Machine-learning estimates, not calculations

hexagonal SiC in P6$_3$mc, strontium interstitial migration, 4H, q = +2 / ML-predicted r²SCAN / migration barrier: 2.45 eV
monoclinic HfO$_2$, (Zr$_\text{Hf}$–Nb$_\text{Hf}$) defect complex / ML-predicted HSE (remark: shallow levels aren't counted) / donor level (1+/0) above E$_v$: 3.75 eV
monoclinic ZrO$_2$ in P2$_1$/c, (Mn$_\text{Zr}$–In$_\text{Zr}$) defect complex / ML-estimated HSE / E$_b$ for (In$_\text{Zr}$–Mn$_\text{Zr}$)$^{0}$ from In$_\text{Zr}^{1-}$ + Mn$_\text{Zr}^{1+}$ (positive means attraction): 0.37 eV